Properties predicted by machine learning for real and hypothetical materials (not calculations):

With ML-r²SCAN, we obtain for TiTa6Nb5 (Immm) an E<sub>f</sub> of 0.03 eV atom⁻¹. Calculations on HfMg2InPt2Rh2 (F-43m) with ML-r²SCAN yield an E<sub>f</sub> of -0.85 eV atom⁻¹. Calculations on triclinic O<sub>3</sub>SbZn (P-1, No. 2) with ML-r²SCAN yield an E<sub>f</sub> of -1.47 eV atom⁻¹. Calculations on orthorhombic Au<sub>2</sub>Ge<sub>5</sub>Pd<sub>3</sub> (Ibam, No. 72) with ML-r²SCAN yield an E<sub>f</sub> of -0.17 eV atom⁻¹. With ML-r²SCAN, we obtain for orthorhombic O<sub>14</sub>PbPo<sub>2</sub>Pt<sub>2</sub>Sr<sub>3</sub> (Imm2, No. 44) an E<sub>f</sub> of -1.53 eV atom⁻¹. Calculations on K5CrBr8 (Cmmm) with ML-r²SCAN+U+rVV10 yield an E<sub>f</sub> of -1.69 eV atom⁻¹. Calculations on tetragonal Cl<sub>4</sub>K<sub>2</sub>Mg (I4/mmm, No. 139) with ML-r²SCAN yield an E<sub>f</sub> of -2.25 eV atom⁻¹. Calculations on orthorhombic BCuN<sub>8</sub>Si<sub>4</sub>Zn<sub>2</sub> (Pmn2<sub>1</sub>, No. 31) with ML-HSE yield an E<sub>f</sub> of -0.84 eV atom⁻¹. Calculations on rhombohedral Bi<sub>12</sub>NbV<sub>3</sub> (R-3, No. 148) with ML-r²SCAN yield an E<sub>f</sub> of 0.06 eV atom⁻¹. With ML-r²SCAN, we obtain for MgRhAu (Pnma) an E<sub>f</sub> of -0.37 eV atom⁻¹. Calculations on rhombohedral NNb<sub>2</sub>Se<sub>2</sub> (R-3m, No. 166) with ML-r²SCAN+rVV10 yield an E<sub>f</sub> of -1.10 eV atom⁻¹. With ML-r²SCAN+D4, we obtain for Zr2CBi2 (P63/mmc) an E<sub>f</sub> of -0.64 eV atom⁻¹.